## interface between nickel triphosphide and silicon(001)
ML-r2SCAN with HSE06 band edges results
remark: this method failed a lab check
electron barrier: 0.3 eV

## melt-quenched amorphous (Ta2O5)0.718(Ga2O3)0.223(GeO2)0.058
ML-r2SCAN+rVV10 results
remark: a learned potential made the glass
Young's modulus: 88 GPa

## ZnGa2Te4 (zinc gallium telluride) in I-4, Te-on-Zn antisite (TeZn)
ML-DD-RSH-CAM results
remark: further charges may be stable
transition level above valence band (0/-1): 1.4 eV

## Mg3GeTe in R3m
ML-r2SCAN+rVV10 results
bulk modulus: 44 GPa

## a-HfO2–Ru3Zr interface, with 7 interfacial O atoms per nm²
ML-r²SCAN results
remark: a learned potential made the glass; this method failed a lab check
effective work function: 4.5 eV

## CrTaMoO6 in P42nm
ML-HSE06 results
electronic permittivity: 6.0

## Te (tellurium) in R-3m, dilute-limit Ir incorporation
ML-r2SCAN+rVV10 results
heat of solution from its element: -0.3 eV

## LaPd2In7 in I4/mmm
ML-r²SCAN results
plasma energy in r2SCAN: 5.1 eV

## TaInSr2O6 in C2/m, paired In-on-Ta and Ta-on-In antisites, charge: 0
ML-r²SCAN results
energy to exchange two nearby atoms: 1.0 eV

## ordered Mg0.5Zn0.5Co2 in F-43m
ML-r²SCAN results
shear modulus: 46 GPa

## PdGeO4 in Pmn2_1, (010) slab
ML-r²SCAN results
ionization energy: 7.8 eV

## tribarium silicate (112) [I4/mcm] with a ruthenium dioxide (101) [P4_2/mnm] overlayer
ML-r2SCAN+rVV10 results
remark: this method failed a lab check
work of separation: 0.7 J/m²

## AuHfLaAs3 in P2_1/m
ML-r²SCAN results
predicted band gap: 0.0 eV

## AgRb3Si4 in Pmmn
ML-r²SCAN results
formation energy: -0.1 eV/atom

## CoLaGe in Pnma
ML-r²SCAN results
phonon-limited resistivity at 300 K: 175 μΩ cm

## In0.5625Al0.0625Ga0.375As–Ge0.28125Si0.71875 heterointerface on In0.625Ga0.375P(001)
ML-HSE06 + spin-orbit coupling results
remark: this method failed a lab check
electron barrier from the first layer into the second: 0.0 eV

## film of a-Sr0.8Nb0.2O1.11N0.12 on 4H-SiC
ML-r2SCAN with hybrid band edges results
remark: a learned potential made the glass; this method failed a lab check
electron barrier: -0.5 eV

## melt-quenched amorphous Ge16Se27S57 (at.%)
ML-r2SCAN+D3 results
remark: a learned potential made the glass
predicted gap without tail states: 2.1 eV

## AuSn(10-11) [P6_3/mmc]/indium monoselenide (0001) [P-6m2] interface
ML-r2SCAN+rVV10 with HSE06 band edges results
remark: this method failed a lab check
electron barrier: -0.1 eV

## melt-quenched amorphous (Ta2O5)0.336(SiO2)0.601(Nb2O5)0.063
an ML model of a learned potential results
density: 4.6 g/cm³

## Pt7Ge in I-42m, (001) slab
an ML model of the study of adsorption in HSE06+D4 (starting from r2SCAN's structures) results
adsorption energy of O by HSE06+D4: 1.4 eV

## niobium nitride (100) [Fm-3m]/rubidium hydride (100) [Fm-3m] interface
ML-r2SCAN+rVV10 with HSE06 band edges results
remark: this method failed a lab check
electron barrier: 0.4 eV

## Pb3CaTe4 in Pm-3m
ML-r2SCAN+rVV10 results
remark: without LO-TO splitting
highest zone-center phonon frequency: 143 cm-1

## interface between palladium diantimonide and indium phosphide (001)
ML-r²SCAN results
interface energy: 0.8 J/m²

## Zr3O2 in R-3m, (0001) slab
ML-RPBE results
adsorption energy of H by RPBE: -0.9 eV

## ScLa3O2 in I4/mmm, (110) slab
ML-r2SCAN+rVV10 results
surface energy: 1.0 J/m2

## melt-quenched amorphous (Y2O3)0.307(SiO2)0.392(SrO)0.301
an ML model of a learned potential results
density: 4.3 g/cm³

## cobalt aluminide (110) on lanthanum scandate (100)
ML-r2SCAN+rVV10 results
remark: this method failed a lab check
work of separation: 1.5 J/m²

## Fr8Sb8Pt3Rh in P2
ML-r²SCAN results
formation energy: -0.5 eV/atom

## BiCa3N in P6_3/mmc, (20-21) slab
ML-r²SCAN results
ionization energy: 3.1 eV

## interface between Nb5Sb4 and boron phosphide (110)
ML-r²SCAN results
interface energy: 1.7 J/m²

## Pd3Ga4Al in P-4n2, (001) surface
ML-r²SCAN results
surface energy: 1.2 J/m2